ML-r²SCAN+rVV10 gives Fm-3m Rh2P(111) on Pnma SrHfO3(001) a minimum interfacial distance of 2.08 Å.

ML-r²SCAN+rVV10 predicts that carbon (110) [Fd-3m] on a sodium pentasulfide (110) [Pnma] substrate has a minimum interfacial distance of 1.83 Å.

ML-r²SCAN+rVV10 gives AuZn (110) [Pm-3m] on an indium phosphide (100) [F-43m] substrate, coincidence cell 4 a minimum interfacial distance of 2.36 Å.

ML-r²SCAN+rVV10 predicts that P6/mmm TaB2(10-11) on Fddd RuGa2(111) has a minimum interfacial distance of 2.10 Å.

ML-r²SCAN+rVV10 predicts that magnesium selenide (100) [Fm-3m] on a Zr₃GeO₈ (001) [I-42m] substrate has a minimum interfacial distance of 2.01 Å.

ML-r²SCAN+rVV10 gives Nb₃Pt (110) [Pm-3n] on a hafnium nitride (100) [Fm-3m] substrate a minimum interfacial distance of 2.19 Å.

ML-r²SCAN+rVV10 gives platinum (111) [Fm-3m] on a cadmium silicon arsenide (110) [I-42d] substrate a minimum interfacial distance of 2.28 Å.

ML-r²SCAN+rVV10 predicts that Ba₃P₄ (110) [Fdd2] on a manganese arsenide (10-10) [P6₃/mmc] substrate has a minimum interfacial distance of 2.42 Å.

ML-r²SCAN+rVV10 gives lithium fluoride (100) [Fm-3m] on a TlErS₂ (0001) [R-3m] substrate a minimum interfacial distance of 3.14 Å.

ML-r²SCAN+rVV10 predicts that zirconium triselenide (001) [P2₁/m] on a silica (01-11) [P3₂21] substrate has a minimum interfacial distance of 2.23 Å.

ML-r²SCAN+rVV10 predicts that molybdenum disulfide (0001) [P6₃/mmc] on a pentaniobium trisilicide (100) [I4/mcm] substrate has a minimum interfacial distance of 2.45 Å.

ML-r²SCAN+rVV10 predicts that ZrRu (100) [Pm-3m] on a molybdenum diselenide (0001) [P6₃/mmc] substrate has a minimum interfacial distance of 2.54 Å.

ML-r²SCAN+rVV10 gives I4/mmm Mn3Ga(112) on Fd-3m LaMg2(111), fit 3 a minimum interfacial distance of 2.72 Å.

ML-r²SCAN+rVV10 gives niobium diselenide (0001) [P6₃/mmc] on an alumina (0001) [R-3c] substrate a minimum interfacial distance of 2.79 Å.

ML-r²SCAN+rVV10 predicts that P4/mbm Ta3B2(100) on Fm-3m CoSi2(111) has a minimum interfacial distance of 1.99 Å.

ML-r²SCAN+rVV10 predicts that yttrium scandate (100) [Pnma] on a copper aluminum oxide (10-10) [P6₃/mmc] substrate has a minimum interfacial distance of 1.86 Å.

ML-r²SCAN+rVV10 gives neodymium oxyselenide (01-11) [P-3m1] on a molybdenum diselenide (0001) [P6₃/mmc] substrate, coincidence cell 2 a minimum interfacial distance of 3.14 Å.

ML-r²SCAN+rVV10 gives Sr₂SnS₄ (100) [Ama2] on a Mg₃Nb₆O₁₁ (11-20) [P-3m1] substrate a minimum interfacial distance of 2.36 Å.

ML-r²SCAN+rVV10 gives R-3m Sb(0001) on Pnnm OsSb2(010) a minimum interfacial distance of 2.74 Å.

ML-r²SCAN+rVV10 predicts that PrHg (100) [Pm-3m] on a cesium hexachloroplatinate (110) [Fm-3m] substrate has a minimum interfacial distance of 2.75 Å.

ML-r²SCAN+rVV10 predicts that lead selenide (110) [Fm-3m] on a LaPTe (001) [Pnma] substrate has a minimum interfacial distance of 2.90 Å.

ML-r²SCAN+rVV10 predicts that lithium telluride (111) [Fm-3m] on an AlGaN₂ (010) [Pmc2₁] [wurtzite (10-10)] substrate has a minimum interfacial distance of 1.95 Å.

ML-r²SCAN+rVV10 predicts that Pnma GeSe(100) on P21/c La2SiO5(10-1) has a minimum interfacial distance of 1.93 Å.

ML-r²SCAN+rVV10 gives Fm-3m Au(110) on I-42m Cu2CdSnS4(001) a minimum interfacial distance of 2.51 Å.